Estimates, from a fitted model

For each compound: ML-estimated E_g [eV]; ML-estimated formation enthalpy [eV/atom]; ML-estimated room-temperature thermal conductivity [W/(m K)]; ML-estimated hardness H [GPa]
Cs4CuSb2Cl10.2Br1.8, 1.39 -1.5 0.361 1.0
C4 Cu1 Fe2 N4, 2.52 0.24 3.70 3.2
Ag3SeBr (space group Pm-3m), 0.83 -0.24 0.344 0.50
Pb2CF0.4Cl1.6O3 (space group P4/mbm), 4.02 -1.5 0.68 1.1
RuS1.9O0.1, 1.38 -0.71 14.8 18
Ce8In2S14.99O0.01, 1.57 -2.1 1.01 3.4
TiTl4Se4, 1.36 -0.65 0.299 1.0
La1 Li3 P2, 1.15 -1.1 2.97 4.1